Pb0.5Sr0.5SnO3–lead metastannate heterointerface grown on BaHf0.25Ti0.75O3(001) / an ML model of a dielectric-dependent hybrid + SOC (remark: this method failed a lab check) / hole barrier from the first layer into the second: -0.06 eV
barium zinc oxysulfide (010) (Cmcm)/carbon (100) (Fd-3m) / ML-r2SCAN+rVV10 (remark: this method failed a lab check) / work of separation: 1.29 J/m²
Li8N2S in I41md, #109, native lithium interstitial / ML-HSE06 (remark: further charges may be stable) / transition level above valence band (+1/0): 3.06 eV
Zn3(BO3)(VO4) in Cm, Zn migration by the vacancy mechanism, charge: 2, path: the easiest / ML-HSE06 on a learned potential's paths / migration barrier: 0.74 eV